At the ML-r²SCAN with HSE06's shift level, amorphous Al55Si22Zr16Hf7 oxynitride with 14% N (remark: a learned potential made the glass; this method failed a lab check) shows a predicted Tauc gap of 4.7 eV.
According to ML-HSE06 with spin-orbit coupling where it matters, averaged at 300 K, over all directions, Cu3VS4 [P-43m] has a mean hole mass in HSE06 of 0.8 mₑ.
At the ML-DFT (r2SCAN) level, Ta24.6Ti3In2.1O70.4 glass (remark: a learned potential made the glass) shows a static dielectric constant of 20.
According to ML-DFT (r2SCAN), Hf2NiSi3In2 [P3m1] has a formation energy of -0.4 eV/atom.
According to ML-hybrid DFT (HSE06), a fluorine-on-oxygen substitution (F_O) in KNb3O8 (potassium triniobate) [Cmcm] (remark: further charges may be stable) has a transition level above valence band (+1/0) of 3.8 eV.
At the ML-hybrid DFT (HSE06) level, Ra3SiO5 [I4/mcm] shows a predicted band gap of 4.5 eV.
According to ML-DD-r²SCANH with spin-orbit coupling, AgCuSe [P4/nmm] has a predicted band gap of 0.5 eV.
According to ML-DFT (r2SCAN), Y3ONSe2 [C2/m] (at T = 300 K) has an isotopically pure lattice thermal conductivity of 5 W/(m K).
At the ML-r²SCAN+rVV10 with HSE06 band edges level, an iridium(001)/barium sulfate (001) stack shows an electron barrier of 4.6 eV.
At the ML-DFT (r2SCAN) level, Ba3GeO5(101) [I4/mcm] shows an ionization energy of 4.2 eV.
At the ML-hybrid DFT (HSE06) level, AuCoIrO6 [Pcca] shows a predicted band gap of 0.4 eV.
At the ML-DFT (r2SCAN) level, WNbOH glass (atomic ratio W:Nb:O:H = 36:16:9:39, mass density 2.309 g cm⁻³) (remark: a learned potential made the glass) shows a static dielectric constant of 17.
At the ML-DFT (PBEsol) level, Nb6In3P2N10 [Cmcm] shows a predicted band gap of 0.0 eV.
According to ML-DFT (r2SCAN), Na3ScTi2Se6 [C2/m] has a mean electron effective mass of 1.7 m_e.
According to ML-r²SCAN+U and HSE06, SrLa3Cr2Ru2O12 [P1] has a static dielectric constant of 23.
At the ML-hybrid DFT (HSE06) level, Mg2Ti7AlCoRh5 [P-31m] shows a predicted band gap of 0.0 eV.
At the ML-r²SCAN+rVV10 level, the (001) surface of Ba4Ca3MgAs4Se2 [C2/m] (from the bulk band edges) shows an ionization energy of 2.8 eV.
At the ML-r²SCAN on a learned potential's paths level, migration of the potassium vacancy in KMoO2(NO3)3 [C2/c] (ion charge: 1, path: the easiest) shows a migration barrier of 1.0 eV.
At the ML model of a learned potential level, amorphous Si16Ga14Te70 shows a density of 4.8 g/cm³.
According to ML-DFT (r2SCAN), Mn4Nb8Si6Ge3 [P4/nmm] has a predicted band gap of 0.0 eV.
According to ML-GW (G0W0@r²SCAN), Li2Cr2TiS6 [C2/m] has a predicted band gap of 1.7 eV.
According to ML-DFT (r2SCAN), IrHg2F8 [Cmcm] has a hole mass of 9 m_e.
At the ML-r²SCAN+rVV10 level, amorphous Si55P35Y10 oxynitride with 47% N (remark: a learned potential made the glass) shows a density of 3.1 g/cm³.
At the ML-DFT (r2SCAN) level, BaCuAsF [P4/nmm] shows a formation energy of -2.0 eV/atom.
According to ML-DFT (r2SCAN), Hf3As(100) [Pmmn] has a surface energy of 1.7 J/m2.
According to ML-DFT (PBEsol), a neutral In vacancy in Sr2InC [Cmcm] (In-rich) has a formation energy of 1.0 eV.
At the ML-DFT (r2SCAN) level, HfScCu2 [Pmmn] shows a shear modulus of 43 GPa.
At the ML-HSE06+SOC level, the Al0.625Ga0.375As0.875P0.125–Al0.6875Ga0.3125As0.125P0.875 heterointerface grown on Al0.6875Ga0.3125As(001) (remark: this method failed a lab check) shows an electron barrier from the first layer into the second of -0.4 eV.
At the ML-r²SCAN+rVV10 with HSE06 band edges level, Cu(001) on TiO2(001) (anatase structure) shows an electron barrier of 0.2 eV.
At the ML-r²SCAN, quasi-harmonic to first order level, YNi5 [C2] shows a mean linear thermal expansion at 300 K by r2SCAN of 11 10⁻⁶/K.
According to ML-DFT (r2SCAN), a dilute Au solute in Ga [P63/mmc] has a heat of solution from its element of 0.0 eV.
At the ML-r²SCAN+rVV10 level, Cu2Hg3S4 [Pbcn] shows a predicted band gap of 0.5 eV.